- BeCl6Pd (P1, #1): ML-r2SCAN+rVV10 K0 15 GPa
- As2Sr3 (Pnma, #62), neutral missing Sr atom, Sr-rich limit: ML-r2SCAN+rVV10 E_f 3.7 eV